These calculated values have been blurred a little, so none is exact

Q: What does approximate HSE06 give for the N_O-Zn_Ga complex in β-Ga2O3?
A: The depth of the 0/-1 level below the CBM is 1.95 eV.

Task: estimate the approximate HSE06 result for Zr on the Hf site beside Sn on the Hf site in monoclinic HfO2.
Answer: binding energy (positive if they attract) (between neutral defects) 0 eV

Task: estimate the approximate HSE06 result for N at a site normally held by O and a single P atom replacing Si on neighbouring sites in hafnon (HfSiO4).
Answer: binding energy (attraction positive) for N_O(0) + P_Si(+1) → N_O–P_Si(+1) 0.03 eV

Q: What does approximate HSE06 give for a single Ga atom replacing Al next to a single Ga atom replacing Al in theta-Al2O3?
A: The complex binding energy with E_F at the valence band's top is 0.05 eV.

Task: estimate the approximate HSE06 result for the nearest-neighbour configuration of a vacant O site and a vacancy left by a missing O atom in cubic Sc2O3.
Answer: pair binding energy (v_O(+1) + v_O(+1) → v_O–v_O(+2)) -0.13 eV

Q: What does approximate HSE06 give for an extra F atom between lattice sites and B occupying one Si site on neighbouring sites in alpha-quartz SiO2 (remark: B_Si–F_i(0) can rearrange into a lower defect; B_Si–F_i can rearrange into a lower defect; F_i can rearrange into a lower defect)?
A: The binding energy of the 0 complex is 2.7 eV.

Q: What does approximate r2SCAN give for the +1 state of Au interstitial in cubic BN?
A: The migration barrier (in all three dimensions) is 3.61 eV.

Q: What does approximate HSE06 give for the nearest-neighbour configuration of Be on the Si sublattice and the N_C substitutional defect in 4H-SiC?
A: The binding energy (positive if they attract) (Fermi level at the valence band's top) is 0.72 eV.

Q: What does approximate HSE06 give for a nearest-neighbor pair of C in place of one N atom and C in place of one N atom in wurtzite AlN?
A: The charge-neutral pair binding energy is 0.72 eV.

Q: What does approximate HSE06 give for a single As atom replacing Si immediately neighbouring one P atom in place of a host Ge atom in SiGe, ordered as zinc blende (the real alloy is random) (remark: As_Si–P_Ge can rearrange into a lower defect)?
A: The binding energy of the 0 complex is 0.9 eV.

Task: estimate the approximate r2SCAN result for the interstitial Ta atom carrying total charge +5 in bixbyite In2O3 (remark: In r2SCAN a form with the displaced host atom further from the guest, or the host further rearranged, lies up to 1.2 eV below the lowest compact form).
Answer: long-range migration barrier (in all three dimensions) 1.57 eV

Q: What does approximate HSE06 give for a vacant Te site beside substitutional Al on the Zn sublattice in ZnTe [F-43m] (remark: the host may rearrange around Al_Zn–v_Te(-1); Al_Zn–v_Te can rearrange into a lower defect; v_Te can rearrange into a lower defect)?
A: The stabilization energy of the pair in Al_Zn(+1) + v_Te(0) + 2 e⁻ → Al_Zn–v_Te(-1) is 1.75 eV.